Cu₂FeSbO₆(1-10) slab (No. 1), from the bulk band edges / ML-HSE06 hybrid DFT / ionisation energy 7.44 eV